Surrogate-model predictions for real and hypothetical materials (not first-principles results).

At the ML-r2SCAN meta-GGA level, NiMg₂Ba (#63) shows a ρ(300 K) of 38.6 uOhm cm.
According to ML-r2SCAN meta-GGA, Rb₂KGe₉Au₆ (#191) has a ρ(300 K) of 51 uOhm cm.
At the ML-r2SCAN meta-GGA level, InPd₅Se (#123) shows a ρ(300 K) of 32.5 uOhm cm.
According to ML-r2SCAN meta-GGA, IrAgIn₄YLa (#10) has a ρ(300 K) of 35.7 uOhm cm.